Estimates from a network trained on simulations for real and hypothetical materials (not simulated directly)

- cubic sodium fluoride (100)/rhombohedral antimony telluride (0001): ML-r2SCAN+rVV10 with HSE06 band edges valence offset (film less substrate) -3.77 eV
- orthorhombic CsLuZnS3(011) surface (Cmcm, #63): an ML model of the study of adsorption in HSE06+D4 (starting from r2SCAN's structures) adsorption energy of CO by HSE06+D4 -0.47 eV
- TiSi on BP(110): ML-r²SCAN interface energy 1.44 J/m²
- melt-quenched amorphous 57.3SiO2-22B2O3-20.7MgO (mol%): ML-r2SCAN+rVV10 (remark: a learned potential made the glass) formation energy -2.81 eV/atom
- largely disordered Pb3Ti on amorphous HfSiO4 with 4.5 O/nm² between them: ML-r²SCAN (remark: a learned potential made the glass; this method failed a lab check) effective work function 4.48 eV
- rhombohedral LaCr3(BO3)4(01-12) surface (R32, #155): ML-r2SCAN+U ionization energy 5.77 eV
- Sr3GaN3 (P63/m), Li on Sr's site: ML-r2SCAN with HSE06 band edges (remark: further charges may be stable) transition level above valence band (0/-1) 0.55 eV
- tetragonal Ba4In2Te2Se5 (P4/mbm, #127), N on the Te site (N_Te): ML-HSE06 (remark: further charges may be stable) transition level above valence band (0/-1) 1.26 eV